Machine-learning estimates, not calculations

1. monoclinic HfO2 (P21/c), one Ti atom in place of a host Hf atom and a single P atom replacing O side by side: ML-estimated HSE06 (remark: shallow levels aren't counted) +7/+5 thermodynamic level (from VBM) 1.13 eV